Machine-learning estimates, not calculations

## 4H-SiC in P63mc, O on C's site next to Sc on Si's site
ML-estimated HSE06 results
binding energy (positive if they attract) (O_C(0) + Sc_Si(-1) → O_C–Sc_Si(-1)): 1.57 eV

## CaF2 in Fm-3m, Mn_Ca-H_i pair
ML-predicted HSE06 results
energy lowering upon pairing, Mn_Ca(0) + H_i(0) → Mn_Ca–H_i(0): 1.3 eV

## α-quartz SiO2, C_i-Li_i complex
surrogate HSE06 results
remark: shallow levels aren't counted
transition level for 0/-1 relative to the VBM: 4.4 eV

## β-Ga2O3 in C2/m, single Fe atom replacing Ga and one P atom in place of a host Ga atom side by side
ML-estimated HSE06 results
remark: shallow levels aren't counted
transition level for +2/+1 relative to the VBM: 2.85 eV

## polar orthorhombic HfO2, complex of interstitial Cu and one Sr atom in place of a host Hf atom at nearest-neighbour separation
surrogate HSE06 results
remark: shallow levels aren't counted
ε(0/-1) above the valence band maximum: 2.69 eV

## wurtzite AlN, Zr on the Al sublattice paired with one Sn atom in place of a host Al atom at nearest-neighbour distance
ML-estimated HSE06 results
remark: shallow levels aren't counted
transition level above valence band (+2/0): 3.65 eV

## rutile TiO2, Al_Ti-C_O complex
ML-predicted HSE06 results
binding energy (positive if they attract) (Al_Ti(-1) + C_O(+6) → Al_Ti–C_O(+5)): 1.01 eV

## Hf0.5Zr0.5O2 in hafnia's polar orthorhombic form, with Hf and Zr in alternate (001) planes, Y substituting for Zr adjacent to P occupying one O site
ML-estimated HSE06 results
remark: shallow levels aren't counted
transition level above valence band (+2/0): 2.65 eV

## zircon, ZrSiO4, diffusing S interstitials, q = 0
ML-HSE06 results
migration barrier: 0.55 eV

## tetragonal SrTiO3, one Mg atom in place of a host Ti atom paired with Sn occupying one Ti site at nearest-neighbour distance
surrogate HSE06 results
remark: shallow levels aren't counted
transition level for 0/-2 relative to the VBM: 0.77 eV

## wurtzite GaN, extra, interstitial Cl atom beside Nb substituting for Ga
ML-predicted HSE06 results
reaction energy gain for Nb_Ga(+1) + Cl_i(-1) → Nb_Ga–Cl_i(0): 1.24 eV

## SnO in P4/nmm, Ge(i) carrying total charge +4, tetragonal
surrogate r2SCAN results
migration energy: 1.11 eV

## HfSiO4 in I41/amd, Fe on Hf's site next to Mn on Si's site
ML-estimated HSE06 results
complex binding energy for total charge -1: 0.62 eV

## beta-Si3N4, C on N's site next to Ga on Si's site
ML-predicted HSE06 results
binding energy of the +1 complex: 0.68 eV

## BN in F-43m, Cr migration by the interstitial mechanism, zinc-blende, charge +1
ML-HSE06 results
kinetic barrier to long-range diffusion: 1.8 eV

## monoclinic ZrO2, Cu on Zr's site next to Ti on Zr's site
ML-estimated HSE06 results
remark: shallow levels aren't counted
-2/-3 ionization level above the VBM: 2.99 eV